Approximate values: calculated results with some random noise added.

The approximate HSE06 data give the E<sub>b</sub> for neutral defects (energy cost of separating the pair) for Ga at the Ti position paired with an interstitial H atom in rutile (O<sub>2</sub>Ti) (remark: sensitive to the host's soft mode) as 3.3 eV.
With the approximate r²SCAN functional, the E<sub>seg</sub> (from bulk Si) for substitutional Sn on Ge or Si sites at the Si<sub>0.75</sub>Ge<sub>0.25</sub>/Si(110) interface (2D concentration of 1.19×10¹⁴ atoms per cm²) (remark: the alloy is an ordered stand-in) works out to about -0.12 eV.
The predicted trap level E<sub>t</sub> − E<sub>v</sub> (0/2-) for B on Si's site next to interstitial H in Si2N2O (Cmc21) (remark: B_Si–H_i(-2) is lower with its parts further apart), using approximate r²SCAN, is about 4.10 eV.
The approximate r2SCAN+rVV10 with HSE06 band edges functional places the VBO (Ag<sub>2</sub>BaS<sub>2</sub> relative to LuNbO<sub>4</sub>) for the trigonal Ag<sub>2</sub>BaS<sub>2</sub>(0001)/monoclinic LuNbO<sub>4</sub>(010) heterojunction at about 3.3 eV.
Method: approximate dielectric-dependent hybrid with spin–orbit coupling; property: VBO (CaZr<sub>0.5</sub>Hf<sub>0.5</sub>O<sub>3</sub> relative to BaTi<sub>0.25</sub>Ge<sub>0.75</sub>O<sub>3</sub>); structure: CaZr0.5Hf0.5O3/BaTi0.25Ge0.75O3 on CaZr0.5Hf0.5O3(001); value: about -0.47 eV.
In approximate r²SCAN, the segregation energy at the most favorable site associated with a solid solution of calcium in molybdenum at a temperature of 550 K is about -1.84 eV.
With exchange and correlation described by approximate r2SCAN+rVV10 with HSE06 band edges, the hole Schottky barrier for the rhombohedral B<sub>13</sub>C<sub>2</sub>(0001)/cubic K<sub>2</sub>SiF<sub>6</sub>(111) interface (remark: this method failed a lab check: a barrier's change between two metals on one substrate) is about 4.44 eV.
The approximate HSE06 data give the E<sub>b</sub> for neutral defects (energy cost of separating the pair) for a substitutional Ga atom paired with an interstitial Li atom in diamond-cubic Ge (Fd-3m, no. 227) as 0.99 eV.
The table lists the approximate HSE06 E<sub>b</sub> for neutral defects (energy cost of separating the pair) for Al at the Zr position paired with Ta at the Zr position in monoclinic O<sub>2</sub>Zr (P2<sub>1</sub>/c, no. 14) as 4.50 eV.
When Fm-3m ZrO2(111) on R3m InSe(0001) is treated with approximate r2SCAN+rVV10 with HSE06 band edges, the VBO (ZrO<sub>2</sub> relative to InSe) is about -2.71 eV.
For WSTe/W<sub>0.75</sub>Mo<sub>0.25</sub>Se<sub>2</sub> bilayer (remark: this method failed a lab check: barrier for holes), we find the approximate r2SCAN+rVV10 with HSE06 band edges VBO (Mo<sub>0.25</sub>W<sub>0.75</sub>Se<sub>2</sub> relative to WSTe) to be about -0.97 eV.
With exchange and correlation described by approximate HSE06 with spin–orbit coupling, the VBO (Si<sub>0.75</sub>Ge<sub>0.25</sub> relative to Si<sub>0.9375</sub>Sn<sub>0.0625</sub>) for a Ge<sub>0.25</sub>Si<sub>0.75</sub>/Sn<sub>0.0625</sub>Si<sub>0.9375</sub> heterostructure, coherently strained to (001)-oriented Si is 0.0 eV.
When an interstitial F atom paired with an interstitial F atom in diamond-cubic Ge (Fd-3m, no. 227) is treated with approximate HSE06, the trap depth E<sub>c</sub> − E<sub>t</sub> (0/2-) is 0.02 eV.
With exchange and correlation described by approximate HSE06, the metastable trap depth E<sub>c</sub> − E<sub>t</sub> (2+/+) for F at the O position paired with S at the O position in monoclinic HfO<sub>2</sub> (remark: a level of F_O–S_O may be missing) is 4.3 eV.
The metastable trap depth E<sub>c</sub> − E<sub>t</sub> (+/0) that approximate HSE06 assigns to Sc at the Ce position in ceria (CeO<sub>2</sub>) (Fm-3m, no. 225) (remark: the host may rearrange around Sc_Ce(+1)) is 2.5 eV.
Using approximate r²SCAN, we find that the migration barrier ΔE<sub>m</sub> in all three dimensions (upper limit) for Cr migration by the interstitial mechanism in YOF (R-3m, rhombohedral, charge +3, unpaired electrons: 3) (remark: r2SCAN's barrier changed by +0.56 eV from the smaller supercell to the larger, so it may not be converged in the cell's size; In r2SCAN the search met a form with two or more host atoms on other elements' sites, 2.6 eV under the path's top) is 3.8 eV.
